Compound; Functional; Remark; Hole barrier height [eV]
cubic CdTe(100) covered by hexagonal VB2(10-11); ML-r2SCAN+rVV10 with HSE06 band edges; this method failed a lab check; 0.95
cubic GeTe(111) covered by tetragonal NbP(001); ML-r2SCAN+rVV10 with HSE06 band edges; this method failed a lab check; 0.14
rhombohedral KTbS2(10-14) covered by cubic Mo(110), lattice match 2; ML-r2SCAN+rVV10 with HSE06 band edges; "this method failed a lab check; 4f levels left out"; 2.68
Pm-3m SrHg(111) on P21/c LaVO4(011); ML-r2SCAN+rVV10 with HSE06 band edges; this method failed a lab check; 4.61
tetragonal BaZrN2(001) covered by cubic CuS2(110), lattice match 2; ML-r2SCAN+rVV10 with HSE06 band edges; this method failed a lab check; 0.26
orthorhombic Sr2Sn(001) covered by orthorhombic ScGe2(010); ML-r2SCAN+rVV10 with HSE06 band edges; this method failed a lab check; 0.00
orthorhombic As2O5(100) covered by hexagonal Pt2B(10-10); ML-r2SCAN+rVV10 with HSE06 band edges; this method failed a lab check; 3.51
cubic NdN(100) covered by cubic NdPt2(110); ML-r2SCAN+rVV10 with HSE06 band edges; "this method failed a lab check; 4f levels left out"; 0.78